Values estimated by a neural network for real and hypothetical materials (not simulated directly)

Q: What does ML-r²SCAN with HSE06 band edges give for MnNi3 on AlGaN2(0001) (remark: this method failed a lab check)?
A: The electron barrier is 2.13 eV.

Q: What does an ML model of the study of adsorption in HSE06 (starting from r²SCAN's structures) give for a (001) slab of Rh4Sb2O9 [Pbam]?
A: The adsorption energy of H by HSE06 is -0.56 eV.